# Approximate values from a learned model for possibly hypothetical materials (not first-principles results)

When Hg₂Sn₃Cu₃Y₆Dy [No. 65] is calculated with ML-r2SCAN, from the Fermi surface, the mean plasma frequency is 2.51 eV.

We ran ML-r2SCAN+rVV10 on InSbTe₃ [No. 14] and found that its bulk modulus is 17.8 GPa.

When a native Sb interstitial (Sbᵢ) in Co₄TaHf₂ScSb₄ [No. 111] is calculated with ML-hybrid DFT (HSE06) (remark: further charges may be stable), the transition level above valence band (+1/0) is 1.01 eV.

When the (4-3-11) surface of Lu3Pb4 [R-3] is calculated with ML-r2SCAN+rVV10, the work function is 3.90 eV.

When TlCuTc3Ir2S8O [P1] is calculated with ML-DFT (r2SCAN), the bulk modulus is 66 GPa.

We ran ML-r2SCAN+rVV10 on the Zn(0001)/CdF₂(111) interface (remark: this method failed a lab check) and found that its work of separation is 0.52 J/m².

We ran ML-r2SCAN+rVV10 on amorphous tin indium aluminum oxide (In/(Sn+In+Al) = 0.29, Al/(Sn+In+Al) = 0.23) (remark: a learned potential made the glass) and found that its Young's modulus is 129 GPa.

We ran ML-r2SCAN+rVV10 on HfH₂V₂O₈ [No. 14] (remark: without LO-TO splitting) and found that its highest zone-center phonon is 3547 cm⁻¹.